Machine-learning estimates, not calculations

Compound & Space group & System & Theory & Remark & Result \\
\hline
monoclinic gallium oxide & - & Ti–Cu complex (Ti$_{\mathrm{Ga}}$–Cu$_{\mathrm{Ga}}$) & surrogate HSE06 & - & binding energy (positive if they attract) (between neutral defects) 2.46 eV \\
3C-silicon carbide & F$\bar{4}$3m & migration of the H$_{\mathrm{C}}$–Vac$_{\mathrm{C}}$ pair, charge state +1 & surrogate HSE06 & - & migration barrier 2.8 eV \\
θ-Al2O3 & C2/m & Mo on Al's site next to interstitial vanadium (V, which isn't a vacancy) & ML-predicted HSE06 & shallow levels aren't counted & transition level above valence band (+3/+2) 2.29 eV \\
monoclinic zirconia & P2$_{1}$/c & Re–Ge complex (Re$_{\mathrm{Zr}}$–Ge$_{\mathrm{Zr}}$) & ML-predicted HSE06 & shallow levels aren't counted & transition level below conduction band (+2/+1) 2.3 eV \\
rutile tin dioxide & P4$_{2}$/mnm & La–In complex (La$_{\mathrm{Sn}}$–In$_{\mathrm{Sn}}$) & ML-estimated HSE06 & shallow levels aren't counted & transition level above valence band (0/-1) 0.91 eV \\
IGZO & P2/m & F–Mn complex (F$_{\mathrm{i}}$–Mn$_{\mathrm{Ga}}$), long-range-ordered alloy & ML-estimated HSE06 & - & binding energy (positive if they attract) (Mn_Ga(+1) + F_i(-1) → Mn_Ga–F_i(0)) 0.8 eV \\
zinc-blende Si$_{0.5}$Ge$_{0.5}$ & - & F–Li complex (F$_{\mathrm{i}}$–Li$_{\mathrm{Si}}$), long-range-ordered alloy & ML-HSE06 & - & binding energy (positive if they attract) (Li_Si(-1) + F_i(+1) → Li_Si–F_i(0)) 1.42 eV \\
gallium nitride & - & migration of the Mn$_{\mathrm{Ga}}$–Vac$_{\mathrm{Ga}}$ pair, charge state -3 & ML-predicted r²SCAN & - & migration barrier 2.11 eV \\
m-hafnium oxide & - & Li–Ni complex (Li$_{\mathrm{i}}$–Ni$_{\mathrm{Hf}}$) & ML-estimated HSE06 & shallow levels aren't counted & transition level above valence band (+2/+1) 0.25 eV \\
bixbyite In2O3 & Ia-3 & C on O's site next to interstitial Ni & surrogate HSE06 & - & binding energy (positive if they attract) (C_O(+2) + Ni_i(0) + 2 e⁻ → C_O–Ni_i(0)) 1.16 eV \\
silicon & - & Te–Ag complex (Te$_{\mathrm{Si}}$–Ag$_{\mathrm{Si}}$) & ML-predicted HSE06 & - & binding energy (positive if they attract) (Ag_Si(-1) + Te_Si(+1) → Ag_Si–Te_Si(0)) 2.06 eV \\
beta-silicon nitride & - & vacancy–La complex (Vac$_{\mathrm{Si}}$–La$_{\mathrm{Si}}$) & ML-HSE06 & shallow levels aren't counted & transition level above valence band (0/-1) 1.47 eV \\
cuprite cuprous oxide & Pn$\bar{3}$m & S$_{\mathrm{i}}$ diffusion, charge state +2 & ML-r²SCAN & - & migration barrier 0.74 eV \\
ordered Hf$_{0.5}$Zr$_{0.5}$O$_{2}$ & Pc & Mn–Ti complex (Mn$_{\mathrm{i}}$–Ti$_{\mathrm{Zr}}$), long-range-ordered alloy & surrogate HSE06 & shallow levels aren't counted & transition level above valence band (+5/+4) 1.11 eV \\
wurtzite BeO & P63mc & Cl on O's site next to a vacancy of Be & ML-predicted HSE06 & - & binding energy (positive if they attract) (between neutral defects) 10.21 eV \\
diamond-cubic carbon & Fd$\bar{3}$m & Co$_{\mathrm{i}}$ diffusion, charge state +2 & estimated r²SCAN & - & migration barrier 1.02 eV \\